Estimates, from a fitted model

Each compound, then its ML-estimated Debye temperature [kelvin]
MnCo2Pd: 375
BaGeS2: 224
cubic Sr8Ga8.94Si37.06 (Pm-3n, no. 223): 407
Co0.2Rh0.8: 455
Sr3Rh3.88Ir0.12Sn13: 228
Ho4PdMn12 (Im-3m): 301
Si2Pd: 353
Zn2Cr3As2O2: 321
Ti3CeGaN: 384
HoAs12Fe4: 414
CaMg2CuSn2: 302
Ba3ErTm2O9: 356
Li2Ni3B: 392
Zn2AgGaO4: 314
TbHTe: 286
LiV4In2Pd11: 273
Ag0.08Te3Os0.92: 207
cubic Ge0.94Cd0.06 (Fd-3m, no. 227): 318
PrPtSb: 228
Ir0.9Sb0.84S0.1Se0.9: 303
cubic NbSiNi2 (Fm-3m, no. 225): 280
Tm2Co2Ga: 269
Sr2MnZn2Sb2O2: 219
Ta0.94W0.06Se2: 200